A fitted model's guesses:

With ML-HSE06 hybrid DFT, we obtain for Si vacancy in MgZnSi2P4 (space group I-4) (remark: further charges may be stable) an E(0/−1) - E<sub>VBM</sub> of 1.90 eV.
Calculations on a Br substitutional on O in Na<sub>7</sub>Mg<sub>3</sub>P<sub>3</sub>S<sub>2</sub>O<sub>20</sub> (space group P2<sub>1</sub>/c) with ML-r²SCAN with HSE06 band edges (remark: further charges may be stable) yield an E(0/−1) - E<sub>VBM</sub> of 3.84 eV.
Calculations on a Li substitutional on Mg in MgSeO<sub>4</sub> (space group Cmcm) with ML-HSE06 hybrid DFT (remark: further charges may be stable) yield an E(0/−1) - E<sub>VBM</sub> of 0.89 eV.
Calculations on a S substitutional on Sb in Rb<sub>3</sub>In<sub>2</sub>Sb<sub>3</sub> (space group Cmcm) with ML-HSE06 hybrid DFT (remark: further charges may be stable) yield an E(0/−1) - E<sub>VBM</sub> of 0.67 eV.
With ML-DD-RSH-CAM, we obtain for a P antisite on the O site in YZnPO (space group P4/nmm) (remark: further charges may be stable) an E(0/−1) - E<sub>VBM</sub> of 1.30 eV.
Calculations on Nb on Zn's site in Zn2SnSiAs4 (space group I-4) with ML-DD-RSH-CAM (remark: further charges may be stable) yield an E(0/−1) - E<sub>VBM</sub> of 1.43 eV.
With ML-r²SCAN with HSE06 band edges, we obtain for a N substitutional on O in Zn<sub>3</sub>MgO<sub>4</sub> (space group Pmn2<sub>1</sub>) (remark: further charges may be stable) an E(0/−1) - E<sub>VBM</sub> of 1.98 eV.
Calculations on a Si antisite on the S site in Bi<sub>3</sub>AgSiS<sub>7</sub> (space group P6<sub>3</sub>) with ML-r²SCAN with HSE06 band edges (remark: further charges may be stable) yield an E(0/−1) - E<sub>VBM</sub> of 1.21 eV.
Calculations on a Pd substitutional on Mg in BaAg<sub>2</sub>MgV<sub>2</sub>O<sub>8</sub> (space group P-3) with ML-r²SCAN with HSE06 band edges (remark: further charges may be stable) yield an E(0/−1) - E<sub>VBM</sub> of 3.44 eV.
With ML-r²SCAN with HSE06 band edges, we obtain for an O interstitial in Ba<sub>24</sub>Pt<sub>3</sub>Ti<sub>20</sub>SiO<sub>72</sub> (space group P3m1) (remark: further charges may be stable) an E(0/−1) - E<sub>VBM</sub> of 1.86 eV.
With ML-r²SCAN with HSE06 band edges, we obtain for a vacancy on the Si sublattice in Bi<sub>2</sub>Si<sub>2</sub>O<sub>7</sub> (space group C2/m) (remark: further charges may be stable) an E(0/−1) - E<sub>VBM</sub> of 1.02 eV.
With ML-DD-RSH-CAM, we obtain for a K substitutional on Ba in Ba<sub>3</sub>Nb<sub>2</sub>O<sub>2</sub>(PO<sub>4</sub>)<sub>4</sub> (space group P-1) (remark: further charges may be stable) an E(0/−1) - E<sub>VBM</sub> of 2.41 eV.
Calculations on a Si antisite on the Rh site in RhSiO<sub>4</sub> (space group I4<sub>1</sub>/amd) with ML-HSE06 hybrid DFT (remark: further charges may be stable) yield an E(0/−1) - E<sub>VBM</sub> of 1.02 eV.
Calculations on Mg on Al's site in AlPS4 (space group P-42c) with ML-HSE06 hybrid DFT (remark: further charges may be stable) yield an E(0/−1) - E<sub>VBM</sub> of 0.78 eV.
Calculations on a vacancy on the S sublattice in K<sub>4</sub>V<sub>2</sub>O<sub>5</sub>S<sub>2</sub> (space group C2/m) with ML-r²SCAN with HSE06 band edges (remark: further charges may be stable) yield an E(0/−1) - E<sub>VBM</sub> of 3.09 eV.
With ML-r²SCAN with HSE06 band edges, we obtain for Cs vacancy in Cs2Au2CdBi2 (space group C2/m) (remark: further charges may be stable) an E(0/−1) - E<sub>VBM</sub> of 0.18 eV.
With ML-HSE06 hybrid DFT, we obtain for a H interstitial defect in NbSeCl<sub>3</sub> (space group P2/c) (remark: further charges may be stable) an E(0/−1) - E<sub>VBM</sub> of 1.26 eV.
With ML-HSE06 hybrid DFT, we obtain for an Al substitutional on Pb in PbBiO<sub>2</sub>Cl (space group Cmcm) (remark: further charges may be stable) an E(0/−1) - E<sub>VBM</sub> of 3.02 eV.
Calculations on a vacancy on the F sublattice in CdSr<sub>2</sub>GaO<sub>4</sub>F (space group I4/mcm) with ML-DD-RSH-CAM (remark: further charges may be stable) yield an E(0/−1) - E<sub>VBM</sub> of 5.15 eV.
Calculations on a vacancy on the Mn sublattice in MnGaSi (space group I4mm) with ML-r²SCAN with HSE06 band edges (remark: further charges may be stable) yield an E(0/−1) - E<sub>VBM</sub> of 0.74 eV.
Calculations on a Mg substitutional on In in AgIn<sub>2</sub>PSe<sub>2</sub> (space group I-4m2) with ML-r²SCAN+rVV10 with HSE06 band edges (remark: further charges may be stable) yield an E(0/−1) - E<sub>VBM</sub> of 0.04 eV.
With ML-HSE06 hybrid DFT, we obtain for a N substitutional on O in CuInO<sub>2</sub> (space group P6<sub>3</sub>/mmc) (remark: further charges may be stable) an E(0/−1) - E<sub>VBM</sub> of 0.56 eV.
Calculations on an O substitutional on C in ScAl<sub>3</sub>C<sub>3</sub> (space group P6<sub>3</sub>/mmc) with ML-r²SCAN with HSE06 band edges (remark: further charges may be stable) yield an E(0/−1) - E<sub>VBM</sub> of 1.03 eV.
With ML-r²SCAN with HSE06 band edges, we obtain for Sr on the Er site (SrEr) in Sr2ErNbO6 (space group P2_1/c, No. 14) (remark: further charges may be stable; 4f levels left out) an E(0/−1) - E<sub>VBM</sub> of 1.04 eV.